# Output of a DFT surrogate for possibly hypothetical materials

We ran ML-r2SCAN meta-GGA on a (101) slab of Cs2Hg3Sb (P1) and found that its surface energy per unit area is 0.18 J/m2.
We ran ML-r2SCANh on Ag2HgSiTe4 (I-4) and found that its predicted band gap E_g is 1.13 eV.
We ran ML-GGA-PBEsol on LaUS2 (R-3m) and found that its predicted band gap E_g is 0.00 eV.
We ran ML-HSE06+SOC on a Ge0.25Si0.75/Ge0.75Si0.25 heterostructure on Si(110) (remark: this method failed a lab check) and found that its conduction band offset (Si0.25Ge0.75 relative to Si0.75Ge0.25) is 0.07 eV.
We ran ML-r2SCAN meta-GGA on the (100) surface of Mg8IrPt2 (C2/m) and found that its vacuum work function is 3.42 eV.
We ran ML-r2SCAN+U on Ca4Mn3Bi2SbO10 (P-3m1) and found that its rigidity modulus is 33.2 GPa.
When TiAl(101) on BaO(001) (rock salt structure) is calculated with ML-r2SCAN+rVV10 with HSE06 band edges, the electron injection barrier is 0.10 eV.
When CaPd3AuSi (P-6m2) is calculated with ML-r2SCAN meta-GGA, the predicted band gap E_g is 0.00 eV.
When C14H12CaN2O10 (P-1) is calculated with ML-r2SCAN meta-GGA, the isotope-pure κ_ph at T = 300 K, averaged over directions (BTE, r2SCAN) is 1.58 W/m·K.
We ran ML-HSE06 hybrid DFT on CaBiO3 (P4_2/n) and found that its predicted band gap E_g is 1.52 eV.
When a (111) slab of CaScSi2 (Amm2) is calculated with ML-r2SCAN meta-GGA, the surface energy per unit area is 0.95 J/m2.
When a (10-10) slab of lanthanum aluminate (P6_3/mmc) is calculated with ML-r2SCAN meta-GGA, the IP is 5.13 eV.
When a film of rhombohedral NiBr2(0001) on cubic C(111) is calculated with ML-r2SCAN+rVV10 with HSE06 band edges, the valence band offset (NiBr2 relative to C) is 0.16 eV.
When a (21-1) slab of Al7BiO12 (P-1) is calculated with ML-r2SCAN meta-GGA, the IP is 6.64 eV.
We ran ML-r2SCAN meta-GGA on Cd(OH)Cl (Pnma) and found that its electron band mass is 0.35 m0.
We ran ML-HSE06+SOC on an In0.1875Al0.5625Ga0.25Sb/In0.9375Al0.0625As0.8125Sb0.1875 heterostructure on InAs(110) (remark: this method failed a lab check) and found that its conduction band offset (In0.9375Al0.0625As0.8125Sb0.1875 relative to In0.1875Al0.5625Ga0.25Sb) is -1.13 eV.